# Output of a DFT surrogate for possibly hypothetical materials (not calculations)

compound	symmetry	method	result
triclinic InBa₂AsO₆	P1̄	ML-r2SCAN	distance to the next conduction band 3.55 eV
Ca3Cu7Ag2	R-3m	ML-r2SCAN	absorption of a small sphere in water (400 to 700 nm) 32.3 μm²/μm³